These calculated values have been blurred a little, so none is exact.

According to approximate r2SCAN, the migration barrier in all three dimensions for Ge migration by the interstitial mechanism in BAs (F-43m, zinc-blende, charge +2) (remark: In r2SCAN a form with the displaced host atom further from the guest, or the host further rearranged, lies up to 0.7 eV below the lowest compact form) equals about 1.6 eV.
The table lists the approximate HSE06 migration energy barrier along the [0 0 1] direction for Nb migration by the vacancy mechanism in HfO2 (Pca21, polar orthorhombic, on Hf's site, paired with a vacancy of Hf, charge -3) (remark: The r2SCAN search in the smaller supercell gave a path whose top lies 0.3 eV above this path's highest saddle in that same cell) as 3.06 eV.
Turning to Se-vacancy-assisted migration of Se-site S in zinc monoselenide (q=+2), the approximate r2SCAN migration barrier in all three dimensions amounts to 1.95 eV.
For Y-vacancy-assisted migration of Y-site Si in rhombohedral yttrium oxide fluoride (No. 166, q=-2), the migration barrier in the (0 0 1) plane expected from approximate HSE06 is 3.11 eV.
Going by approximate r2SCAN, the migration barrier in all three dimensions for Ga_i migration in zinc monoselenide (q=+1) should be about 0.9 eV.
Within approximate r2SCAN, the migration energy barrier along the [0 1 0] direction for Ni-vacancy-assisted migration of Ni-site Au in orthorhombic nickel monosilicide (No. 62) comes to 2.3 eV.
When Fe_i migration in germanium (q=0, unpaired electrons: 2) (remark: The search reached its limit of time before it had tried every likely hop, so a lower path is likelier than usual; By the program's test, r2SCAN's top is a crossing of two electronic states, and not a smooth saddle) is treated with approximate r2SCAN, the migration barrier in all three dimensions is about 0.52 eV.
The value we adopt for the approximate r2SCAN migration barrier in all three dimensions of Au-vacancy-assisted migration of Au-site Co in gold is 0.55 eV.
Density functional theory with approximate r2SCAN puts the migration barrier in all three dimensions for Sc-vacancy-assisted migration of Sc-site Ga in bixbyite scandium sesquioxide (No. 206, q=-3) at 1.62 eV.
The approximate HSE06 data give the migration energy barrier along the [0 0 1] direction for Be_i migration in monoclinic zirconium(IV) oxide (No. 14, q=+2) as about 0.53 eV.
Density functional theory with approximate r2SCAN puts the migration barrier in all three dimensions for Zr-vacancy-assisted migration of Zr-site La in tetragonal zirconium(IV) oxide (No. 137, q=-5) (remark: r2SCAN's barrier changed by -3.96 eV from the smaller supercell to the larger, so it may not be converged in the cell's size; With this defect the whole of the smaller supercell can distort from the tetragonal structure, and fall in r2SCAN by 1.0 eV; The lowest form's or the saddle's largest moves, in the smaller cell and then in HSE06, add up to over 0.8 Å, so HSE06's value is less sure) at 2.74 eV.
